The ML-estimated Debye temperature exhibited by Al7GaCu2 is 509 K. The ML-estimated Debye temperature exhibited by Cu$_{4}$Sn$_{6}$Zr$_{3}$ is 355 K.